Machine-learning estimates for materials that may not exist.

| crystal | space group | case | method | remark | result |
|---|---|---|---|---|---|
| NaZr₃O₂Cu₂ | R3̄m | - | ML-DFT-PBEsol | - | bulk modulus 116 GPa |
| Y₇ZrIn₂AgRh₆ | Cmm2 | - | ML-DFT-r2SCAN | - | plasma frequency 2.85 eV |
| amorphous As₂₄Ge₂₃S₄₅Se₈ | - | - | ML-r²SCAN+D3 | a learned potential made the glass | predicted gap without tail states 1.88 eV |
| K₂MoSe₄ | Pnma | (001) surface | ML-r²SCAN+rVV10 | - | ionization energy 4.92 eV |
| MgSc₂O₄ | Cmcm | - | ML-r²SCAN+U | - | shear modulus 87 GPa |
| CaTi₂ZrAs₄ | R3̄m | (011̄8) surface | ML-DFT-r2SCAN | - | work function 3.91 eV |
| amorphous Si₀.₇₁La₀.₂₃Zn₀.₀₆O₁.₈₂₅ | - | - | ML-DFT-r2SCAN | a learned potential made the glass | static dielectric constant 8.3 |
| a-HfO₂ covered by crystalline Zr₃MoN₄, with 4.5 interfacial O atoms per nm² | - | - | ML-DFT-r2SCAN | a learned potential made the glass; this method failed a lab check | effective work function 4.45 eV |